# Approximate values from a learned model for possibly hypothetical materials

With ML-r2SCAN meta-GGA, we obtain for Er$_{3}$Pt$_{7}$B$_{2}$ (erbium platinum boride) (R$\bar{3}$m) an unscreened plasma energy (minimum over polarisation directions) of 2.89 eV.
With ML-r2SCAN+SOC, we obtain for La3HfO7 (P-1) a r2SCAN E$_{g}$ w/ SOC of 0.80 eV.
Calculations on amorphous Hf52Lu40N8 oxide with ML-r2SCAN+rVV10 (remark: a learned potential made the glass) yield an average bond distance of 2.136 Å.
Calculations on amorphous Nb$_{0.82}$W$_{0.18}$O$_{2.59}$ with ML-r2SCAN+rVV10 (remark: a learned potential made the glass) yield a ⟨CN_cation⟩ of 5.43.
With ML-r2SCAN meta-GGA, we obtain for intermetallic Sr$_{4}$RhPd (C2/c) a visible light transmittance of a 10 nm film of 42.8 %.
Calculations on C$_{4}$H$_{4}$Mn$_{3}$O$_{10}$As$_{2}$ (P$\bar{1}$) with ML-r2SCAN+U+rVV10 yield a logarithmic volume derivative of the magnetic moment of 0.02.
Calculations on intermetallic Pd$_{2}$In$_{2}$Sn$_{3}$ (Cmmm) with ML-r2SCAN meta-GGA yield a SOC-corrected cohesive energy of 3.33 eV/atom.
With ML-r2SCAN meta-GGA, we obtain for AgAlTe$_{2}$ (silver aluminum telluride) (P$\bar{4}$m2) a band gap E$_{g}$ neglecting spin-orbit coupling (r2SCAN) of 1.09 eV.